Estimates, from a fitted model

For each compound: ML-estimated static dielectric constant; ML-estimated nanoindentation hardness [GPa]; ML-estimated modulus of compression [GPa]
Tb3Ga5Si2S16 | 13 4.83 57
YMnO4 | 13 9.3 143
orthorhombic ZnCuTe (space group Pmmn) | 16 2.04 45.1
Ga7S10 | 9 4.69 47.2
SrEu4O7 | 19 7.8 134
CsMg4P3 | 12 3.61 34.2
Ba2ZnW2O9 | 15 5.6 84
SmGaO3 | 20 10.1 185
CsGdTa2O7 | 43 7.3 93
Ge2MgO5 | 10 10.8 166
ordered Sn0.5Si0.5O2 | 9 11.9 133
Ti2FeCoO6 | 21 6.9 167
NaYCl4 | 6.6 0.72 21.0
Na0.7Ag0.3V2O5 | 12 5.8 65
TeN2 | 12 2.61 22.8
Tb2CoFeO6 | 20 11.8 182
NiSe0.7S1.3 | 13 5.7 82
CaTi4Co2.7Mn0.3O12 | 64 10.0 205
Si(Yb3O5)4 | 17 9.5 154
Na3Nb3CuBr20 | 7.4 0.93 12.6
NdTiNbO6 | 35 7.0 139
Be0.54Mg0.46O | 9 10.7 179
LaLuSi2O7 (space group C2) | 10 8.4 137
K6Mg2Sn7S19 | 10 1.29 22.9
KS0.2O0.8CN (space group Pbcm) | 6.1 0.97 17.8
RbGeCl5 | 5.2 0.67 9.5
monoclinic Ca4PrBi3O10 (space group Cm) | 24 4.56 69
tetragonal CeAsS4 (space group I41/amd) | 11 2.25 43.1
Na4MgMo3O12 | 6.9 3.51 51
TiVFeO6 | 19 5.8 104
Sr3CaNb2O9 | 33 7.4 124
Ba0.62Sr0.38TiO3 | 594 7.2 137